Estimated by a model fitted to DFT

Task: estimate the ML-predicted HSE result for the Co_i-V_O associate in β-Ga2O3.
Answer: E_bind ((V_O–Co_i)[3+] formed from V_O[2+] + Co_i[+], isolated defects minus complex) -0.48 eV